Learned estimates of DFT results for possibly hypothetical materials (not first-principles results).

La3AsTe3 (space group I4132); ML-r2SCAN+rVV10; mean electron effective mass: 0.41 electron masses
Sn3CoLaCa3N12 (space group #12); ML-r2SCAN; mean electron effective mass: 1.50 electron masses
MnPdBr4 (space group P2/m); ML-r2SCAN+U+rVV10; mean electron effective mass: 1.11 electron masses
Bi2ThSrO6 (space group #2); ML-r2SCAN; mean electron effective mass: 0.91 electron masses
Ca2O5Nb (space group #2); ML-r2SCAN; mean electron effective mass: 5.2 electron masses
InTe10MoH12O9 (space group #86); ML-r2SCAN+rVV10; mean electron effective mass: 0.93 electron masses
CaBa3Cl4F4 (space group #99); ML-r2SCAN; mean electron effective mass: 0.63 electron masses
C28H12F4N4O2Ge2 (space group P21/c); ML-r2SCAN+rVV10; mean electron effective mass: 4.6 electron masses